# Surrogate-model predictions for real and hypothetical materials (not simulated directly)

With ML-r²SCAN, we obtain for a (001)-oriented tetragonal VCs<sub>18</sub>As<sub>5</sub>Se<sub>24</sub> surface in P-4 a surface energy γ of 0.17 J/m2.